Estimates, from a fitted model

For each compound: ML-estimated refractive index; ML-estimated band gap [eV]; ML-estimated bulk modulus [GPa]
Ga2Ca3P4: 3.00 1.6 60
Mg2Rb2Se3O12: 1.60 5.1 40.2
rhombohedral AgGa3Mo2O14H6 [#166]: 1.89 3.3 63
GaAs0.91P0.09O4: 1.68 5.4 40.9
SmO3Li3: 1.87 5.6 95
NaInTe2O8: 1.92 3.3 106
Ba0.87Zn0.13O: 1.99 4.0 79
Rb3NdCr2.91P0.09O12: 1.82 2.4 32.8
Ba3Co2O12H12: 1.73 3.0 40.3
monoclinic SrCaGe2O6 [#11]: 1.77 5.0 92
K3AgFeCl6: 1.67 2.9 23.4
N2H8PdI6: 2.27 1.3 11.8
BaSiGe3O9: 1.70 5.5 111
In2ZnNd2S7: 2.58 2.4 66
CdZn2Cl6: 1.72 5.6 19.7
Co3Na6Te4O15: 1.85 3.1 53